Predictions of a model fitted to DFT for materials that may not exist (not calculations).

With ML-HSE06, we obtain for Ba3As2Ta (Pbam) an estimated bandgap of 0.00 eV.
Calculations on the In–Ga antisite pair in orthorhombic Ca2GaInO5 (Ima2) (charge: 0) with ML-r²SCAN yield an antisite pair formation energy (nearby sites) of 0.93 eV.